However they are worded, all statements below give machine-learned estimates of the named method's results, not calculations or measurements. Some random noise has been added.

What does ML-r2SCAN give for the segregation energy (dopant energy at the best interface site minus that inside the semiconductor) of B at an interstitial site at the plane of contact between EuSi2 and Ge(110) (remark: an idealized interface)? -3.5 eV.
Modelling an interstitial Pt atom at the buried interface of Ti2In5 (relaxed from COD 7222709)-covered Si(111) (remark: an idealized interface) with ML-r2SCAN, one finds that the interfacial segregation energy is -2.4 eV.
The predicted best-site segregation energy for amorphous Al2O3 on Si(001) with the Na_i defect at the interface (remark: an idealized interface; a learned potential made the glass), using ML-r2SCAN, is about -3.3 eV.
The entry for Sb on a host lattice site placed at the Zr2Si (relaxed from COD 2310931)-on-SiGe(110) interface (remark: an idealized interface) records the ML-r2SCAN interfacial segregation energy (energy at the preferred interface site, taking the semiconductor interior as zero) as -1.01 eV.
ML-r2SCAN puts the energy of segregation (dopant at the optimal interface site minus dopant in the semiconductor) for As on the Ge sublattice at the interface between Hf3Ge2 and Ge(110) (remark: an idealized interface) at -1.51 eV.
Question: For the N-on-Si substitution at the interface that Si(001) forms with Ta2Co (remark: an idealized interface), what is the segregation energy (best interface site versus semiconductor bulk, negative values favour pile-up) in ML-r2SCAN? Answer: -2.5 eV.
The segregation energy per dopant atom obtained with ML-r2SCAN for B occupying one Si site located at the Si(001)/amorphous HfSiO4 boundary (remark: an idealized interface; a learned potential made the glass) is about -0.4 eV.
ML-r2SCAN | interstitial S located at the SiGe(110)/IrSi (MnP type) boundary (remark: an idealized interface) | energy of segregation (dopant at the optimal interface site minus dopant in the semiconductor) | -2.5 eV
Estimated segregation energy (minimum dopant energy over interface sites minus its energy within the semiconductor) for Nb at an interstitial site at the Ge(110) face beneath a layer of NiSi2 (remark: an idealized interface) (ML-r2SCAN): about -3.6 eV.
Checked the ML-r2SCAN segregation energy (minimum dopant energy over interface sites minus its energy within the semiconductor) for the V2C/Si(001) interface with B at an interstitial site (remark: an idealized interface) and got -3.7 eV.
In the case of F at an interstitial site at the interface of WB on Si(110) (remark: an idealized interface), the segregation energy from ML-r2SCAN is about -1.75 eV.
Going by ML-r2SCAN, the bulk-to-interface transfer energy (dopant energy at the best interface site minus that in the semiconductor) for Se at a site normally held by Si located at the Si(001)/TiIr3 boundary (remark: an idealized interface) should be -1.3 eV.
We consider Zn on a host lattice site where ZrC meets SiGe(001) (remark: an idealized interface), for which the ML-r2SCAN energy of segregation (dopant at the optimal interface site minus dopant in the semiconductor) is about -1.31 eV.
The ML-r2SCAN segregation energy per atom (most stable interface position minus a position inside the semiconductor) for a single Se atom replacing Si at the NbB/Si(001) interface (remark: an idealized interface) is -1.5 eV.
Within ML-r2SCAN, the segregation energy per atom (most stable interface position minus a position inside the semiconductor) for substitutional N on the Si site at the boundary between Si(111) and a film of Zr (remark: an idealized interface) comes to -2.9 eV.
At the ML-r2SCAN level, the segregation energy (dopant energy at the best interface site minus that inside the semiconductor) for interstitial Pt at the plane of contact between WGe2 and Si(001) (remark: an idealized interface) is -1.91 eV.
Next is substitutional Se on the Ge site at the boundary between Ge(111) and a film of Sr (remark: an idealized interface), where ML-r2SCAN puts the dopant segregation energy (positive if the dopant prefers the semiconductor interior to every interface site) at -1.75 eV.
The interface segregation energy (referenced to the dopant inside the semiconductor, negative if the best interface site attracts it) obtained with ML-r2SCAN for Ti at an interstitial site placed at the LaB6-on-Si(111) interface (remark: an idealized interface) is -1.0 eV.
